About these data: all values are estimated by a machine-learned model of the named method and are neither calculated nor measured. Some random noise has been added.

For the pairing energy (isolated neutral defects minus neutral pair, positive if bound) of Br substituting for Ge paired with H on the Ge sublattice at nearest-neighbour distance in SiGe, ordered as zinc blende (the real alloy is random), ML-estimated HSE06 yields about 2.5 eV.
For Cu on the Ge sublattice adjacent to S on the Ge sublattice in germanium (remark: all defects neutral), the pairwise binding energy expected from ML-estimated HSE06 is 2.0 eV.
Going by ML-estimated HSE06, the defect-pair binding energy for the nearest-neighbour configuration of substitutional vanadium on the Ge site and an interstitial B atom in SiGe (F-43m) (remark: all defects neutral) should be about 2.3 eV.
Next is N at an interstitial site adjacent to Pt at a site normally held by Ge in SiGe, ordered as zinc blende (the real alloy is random) (remark: all defects neutral), where ML-estimated HSE06 puts the pair binding energy at 0.8 eV.
Within ML-estimated HSE06, the interstitial-to-cluster binding energy for Ge containing a single Ag interstitial attached to a vacancy with one In on neighbouring lattice sites (remark: all defects neutral) comes to 2.77 eV.
The pair dissociation energy (energy needed to split the neutral pair into isolated neutral defects) that ML-estimated HSE06 assigns to Na substituting for Si directly beside the V_Si defect in SiGe, ordered as zinc blende (the real alloy is random) is about 2.14 eV.
For a system consisting of one Sc atom in place of a host Ge atom in the first coordination shell of Ta occupying one Ge site in SiGe (F-43m), the ML-estimated HSE06 defect binding energy (pair and separate parts all uncharged, positive means bound) is 1.14 eV.
The total binding energy (energy released on assembling the neutral cluster from isolated neutral defects) that ML-estimated HSE06 assigns to a cluster of two Sb and two Se substituted next to a vacancy in germanium is 7.4 eV.
The ML-estimated HSE06 binding energy (energy released when two neutral defects form a neutral pair) for the first-neighbour pair formed by Cu at a site normally held by Ge and an extra Ni atom between lattice sites in SiGe (F-43m) is 1.5 eV.
